A machine-learned model estimated all of the following values to approximate the stated functional; they are not calculations or measurements. Some random noise has been added.

Estimated work of separation for an interface holding Al impurities at 5.3e14 cm⁻² between cobalt (0001) and SrO-terminated strontium titanate (001) (remark: not checked against measurements) (estimated r²SCAN): about 1.8 J m⁻².
The entry for platinum (111) bonded to Al2SiO5 (001) with 11.4 atoms of F per square nanometre in between (remark: not checked against measurements) records the estimated r²SCAN separation energy per unit area (after relaxation, impurity kept on the side that minimizes the energy) as 1.0 J m⁻².
Estimated r²SCAN | platinum (001) on tetragonal zirconia-structured zirconia (001) with 1.4e15 atoms/cm² of S where the two meet (remark: not checked against measurements) | relaxed work of separation | about 0.17 J m⁻²
This section concerns the tin (100)-on-4H-structured silicon carbide (11-20) interface carrying 7.5 O atoms per square nanometre (remark: not checked against measurements), whose relaxed separation work (lower of the values for leaving the impurity on the film or on the substrate) in estimated r²SCAN is 2.7 J m⁻².
Estimated relaxed work of separation (impurity left on the energetically preferred surface) for gallium (010) bonded to titanium monosilicide (001) with Cl at 1.56 monolayer coverage in between (remark: not checked against measurements) (estimated r²SCAN): 0.1 J m⁻².
